Estimates, from a fitted model

For each compound: ML-estimated energy of formation [eV/atom]; ML-estimated Debye temperature [kelvin]; ML-estimated isotropic shear modulus [gigapascals]; ML-estimated point of fusion [K]; ML-estimated hardness [GPa]
LaFe2 is 0.00 223 25 1300 3.29
Ba2O3 is -2.5 274 30 1600 3.66
GdS3 is -1.5 263 29 1400 2.91
platinum(II) bromide is -0.32 123 9 680 0.95
YSn is -0.9 281 42 1900 2.56
PH4BrO4 is -1.4 286 11 470 0.76
Y2PO (R-3m) is -2.6 430 72 2500 7.9
Mg0.01Fe0.99S1.33 is -0.57 304 24 1200 2.18
BaCo0.88Ni0.12S2 is -1.4 261 26 1500 2.70
Y3AuO6 (P-1) is -3.0 412 68 2100 8.8
CsAuBr3.8Cu0.2 is -0.9 105 5.6 630 0.81
FeOBr is -1.3 234 19 1000 3.24
Ti5Pb3 (P6_3/mcm) is -0.28 219 35 1600 3.07
YbGe3 is -0.45 292 45 1100 2.89
Li2Ca5 is -0.03 235 6.6 710 0.348
NaSiSe2 (P-1) is -0.9 201 12 880 1.42
K2H2SeO5 (P2_1) is -1.4 269 11 650 1.00
ErTa3 (Pm-3m) is 0.05 180 41 2200 3.11
Se3Bi is -0.22 155 15 820 1.01
In8Se9 is -0.57 191 20 1100 1.51
europium(III) iodide (C2/m) is -1.5 113 8 830 0.77
GdCo4Sn is -0.27 308 55 1600 5.6
Cs2NiHgI6 is -0.9 102 6.8 720 0.84
ZrFe is -0.19 391 65 1800 5.01